## K3AsSO3 (I-42m)
ML-r2SCAN results
rigidity modulus: 12.5 GPa

## glassy Al13.5Si10.9Ti6.9Y5.1O63.6
ML-HSE06 results
remark: a learned potential made the glass
estimated band gap including tail states: 4.62 eV

## potassium heptafluoroniobate (P21/c), (010) surface
ML-r2SCAN results
specific surface energy: 0.23 J m⁻²

## Na8Bi4Sb2SeS6 (P-1)
ML-r2SCAN+rVV10 results
estimated band gap E_g: 0.83 eV